Estimated by a model fitted to DFT

* Pt(111) on α-MoB-type MoB(110): estimated r²SCAN+rVV10 (remark: this method has passed no lab check, and failed one on pairs that react) interface separation energy 4.3 J/m²
* YCo5(11-21) with a FeAl3Si2(110) overlayer: estimated r²SCAN+rVV10 work of separation per unit area 4.1 J/m²
* CaMg2N2(10-11) with a CrO2(110) overlayer: estimated r²SCAN+rVV10 (remark: this method failed a lab check: work of separation) work of separation per unit area 1.5 J/m²
* cubic TaN(100) with a SrPd2(110) overlayer: estimated r²SCAN+rVV10 work of separation per unit area 1.9 J/m²
* TaN(11-20) (P-62m) with a La2BiO2(103) overlayer: estimated r²SCAN+rVV10 work of separation per unit area 1.5 J/m²
* NaInSe2(10-14) with a Ge(110) overlayer: estimated r²SCAN+rVV10 work of separation per unit area 0.7 J/m²
* Mo(110) on CrB-type TaB(111): estimated r²SCAN+rVV10 (remark: this method has passed no lab check, and failed one on pairs that react) interface separation energy 5.1 J/m²
* Nd2O2Se(01-11) with a Cs2Se3(010) overlayer: estimated r²SCAN+rVV10 work of separation per unit area 0.4 J/m²
* SrTiO3(110) with a Ti(10-10) overlayer: estimated r²SCAN+rVV10 (remark: this method failed a lab check: work of separation) work of separation per unit area 2.8 J/m²
* HgIn(11-20) with a Ti2AlC(0001) overlayer: estimated r²SCAN+rVV10 work of separation per unit area 3 J/m²
* CdP2(010) with a SiO2(100) (P4_12_12) overlayer: estimated r²SCAN+rVV10 work of separation per unit area 1.1 J/m²
* Pm-3m BaMoO3(110) on P-6m2 MoP(0001): estimated r²SCAN+rVV10 work of separation per unit area 2.5 J/m²
* Sn(100) on Pt-terminated delafossite-type PtCoO2(0001): estimated r²SCAN+rVV10 (remark: this method has passed no lab check, and failed one on pairs that react) interface separation energy 4.1 J/m²
* P4/mbm Mo3B2(110) on Fm-3m TbAs(100): estimated r²SCAN+rVV10 work of separation per unit area 2.7 J/m²
* P6/mmm YCo5(0001) on Fm-3m KCl(110): estimated r²SCAN+rVV10 (remark: this method failed a lab check: work of separation) work of separation per unit area 0.6 J/m²
* LaRu2(111) with a Cr3C(010) overlayer: estimated r²SCAN+rVV10 work of separation per unit area 3.8 J/m²
* BaAgP(10-12) with an In(101) overlayer: estimated r²SCAN+rVV10 (remark: this method failed a lab check: work of separation) work of separation per unit area 1 J/m²
* Ca(111) on MoN-terminated δ-MoN-type MoN(11−20): estimated r²SCAN+rVV10 (remark: this method has passed no lab check, and failed one on pairs that react) interface separation energy 2.4 J/m²
* KNbO3(010) with an YbSi2(10-11) overlayer: estimated r²SCAN+rVV10 (remark: this method failed a lab check: work of separation) work of separation per unit area 1.4 J/m²
* TaGe2(0001) with a Ti3O(0001) overlayer: estimated r²SCAN+rVV10 work of separation per unit area 4.8 J/m²
* Sb2Te2Se(0001) with a Bi2Ir2O7(111) overlayer: estimated r²SCAN+rVV10 (remark: this method failed a lab check: work of separation) work of separation per unit area 0.8 J/m²
* InBi(001) with a NiSi2(111) overlayer: estimated r²SCAN+rVV10 work of separation per unit area 0.7 J/m²
* Pm-3m NbRh3(100) on Fd-3m ZrW2(110): estimated r²SCAN+rVV10 work of separation per unit area 5.4 J/m²
* TlAgTe(001) with a NbIr(101) overlayer: estimated r²SCAN+rVV10 (remark: this method failed a lab check: work of separation) work of separation per unit area 1.9 J/m²